Surrogate-model predictions

Crystal, Theory, Work of separation [J/m²]
Fm-3m K2S(110)/Cmcm NaAlF4(010), surrogate r2SCAN+rVV10, 0.52
P63/mmc Hf(10-11) on Pmmn Ag3Sn(021), surrogate r2SCAN+rVV10, 2.9